Task: estimate the ML-HSE06 hybrid DFT result for MnPdO4 in Cmmm.
Answer: estimated band gap 0.88 eV

Q: What does ML-HSE06 hybrid DFT give for In8AlAs9 in Cmc2_1?
A: The estimated band gap is 0.74 eV.

Q: What does ML-HSE06 hybrid DFT give for Ce4As2Te2Se in C2/m?
A: The estimated band gap is 0.24 eV.

Task: estimate the ML-HSE06 hybrid DFT result for Ga4Sb2Se3 in Imm2.
Answer: estimated band gap 1.19 eV

Task: estimate the ML-GW (G0W0@r2SCAN) result for Sr4Li4TiAl4Si2O18 in R3.
Answer: estimated band gap 7.31 eV

Q: What does ML-HSE06 hybrid DFT give for Co2(SO4)3 in R-3?
A: The estimated band gap is 2.55 eV.

Q: What does ML-HSE06 hybrid DFT give for CaLaCrTiO6 in Cm?
A: The estimated band gap is 3.49 eV.

Task: estimate the ML-HSE06 hybrid DFT result for Ga7InP8 in F-43m.
Answer: estimated band gap 2.18 eV

Task: estimate the ML-GW (G0W0@HSE06) result for Ca4AlIn2P5 in P31m.
Answer: estimated band gap 1.42 eV

Task: estimate the ML-HSE06 hybrid DFT result for C7H4Se3 in C2/c.
Answer: estimated band gap 2.63 eV

Task: estimate the ML-GW (G0W0@HSE06) result for ZnMgTe2 in Cmc21.
Answer: estimated band gap 3.38 eV

Q: What does ML-HSE06+D3 give for YSc2AlS6 in R3?
A: The estimated band gap is 2.76 eV.

Task: estimate the ML-HSE06 hybrid DFT result for gamma-Cu9In4.
Answer: estimated band gap 0.00 eV

Task: estimate the ML-HSE06 hybrid DFT result for C3H6ClN3O4 in Cmc2_1.
Answer: estimated band gap 4.51 eV

Q: What does ML-HSE06 hybrid DFT give for Sr5EuAs4 in C2/m?
A: The estimated band gap is 0.28 eV.

Task: estimate the ML-HSE06 hybrid DFT result for MnBeAlF7 in C2/c.
Answer: estimated band gap 6.73 eV

Q: What does ML-HSE06 hybrid DFT give for Na4MgMnHgBr6F6 in P-1?
A: The estimated band gap is 1.42 eV.

Q: What does ML-HSE06 hybrid DFT give for Mn3Co4PdPb2S12 in P-3m1?
A: The estimated band gap is 0.00 eV.

Q: What does ML-HSE06+D3 give for TlHoSe2 in R-3m (remark: 4f levels left out)?
A: The estimated band gap is 1.60 eV.

Task: estimate the ML-HSE06+D3 result for Tb2CdSn2S4O2 in Cm (remark: 4f levels left out).
Answer: estimated band gap 1.59 eV

Q: What does ML-HSE06+D3 give for SbO(AsO4) in Fdd2?
A: The estimated band gap is 3.98 eV.

Q: What does ML-HSE06 hybrid DFT give for Rb2InUBr6 in C2/m?
A: The estimated band gap is 2.73 eV.

Task: estimate the ML-HSE06 hybrid DFT result for Tl2PaBr4Cl2 in C2/m.
Answer: estimated band gap 3.07 eV

Task: estimate the ML-HSE06 hybrid DFT result for Ca3SiO5 in P21/m.
Answer: estimated band gap 5.63 eV